{"compound": "CoAuTe₂", "space_group": "R3̄m", "method": "ML-r²SCAN", "plasma frequency [eV]": 1.60}
{"compound": "Sc₅Ni₄Au", "space_group": "P4/mmm", "method": "ML-r²SCAN", "plasma frequency [eV]": 5.80}
{"compound": "HfCu₂Al₂", "space_group": "Pm", "method": "ML-r²SCAN", "plasma frequency [eV]": 3.98}
{"compound": "AgCaBi₄", "space_group": "Pm", "method": "ML-r2SCAN+rVV10", "plasma frequency [eV]": 4.36}
{"compound": "BaSrNiCu", "space_group": "R3m", "method": "ML-r²SCAN", "plasma energy in r2SCAN [eV]": 3.04}
{"compound": "V12Cr9InSnIr3", "space_group": "P4/mmm", "method": "ML-r²SCAN", "plasma frequency [eV]": 2.87}
{"compound": "Ta12Ti6Al9Si2C10", "space_group": "P4/mbm", "method": "ML-r²SCAN", "plasma frequency [eV]": 2.57}
{"compound": "Lu₂Hf₃", "space_group": "Cmme", "method": "ML-r²SCAN", "plasma frequency [eV]": 2.96}
{"compound": "K2BaZn14CuHg", "space_group": "P2/c", "method": "ML-r2SCAN+rVV10", "plasma frequency [eV]": 4.17}
{"compound": "Li3Sc7Sn2Rh3Au3", "space_group": "Pm", "method": "ML-r²SCAN", "plasma frequency [eV]": 2.21}
{"compound": "Hf₂Co₅Zn₅", "space_group": "Pmmm", "method": "ML-r²SCAN", "plasma frequency [eV]": 3.25}
{"compound": "Ti5TaSc2", "space_group": "Cm", "method": "ML-r²SCAN", "plasma frequency [eV]": 2.18}
{"compound": "HfFeIrO6", "space_group": "P-31c", "method": "ML-r2SCAN+U", "plasma frequency [eV]": 1.08}
{"compound": "Ba₉La₃Co₂Cu₄", "space_group": "P2₁/c", "method": "ML-r²SCAN", "plasma frequency [eV]": 1.26}
{"compound": "Y₂Ni₃CuP₄", "space_group": "P4̄m2", "method": "ML-r²SCAN", "plasma frequency [eV]": 3.59}
{"compound": "Y₅Ge₈Mo₆Ru", "space_group": "Pnma", "method": "ML-r²SCAN", "plasma frequency [eV]": 1.66}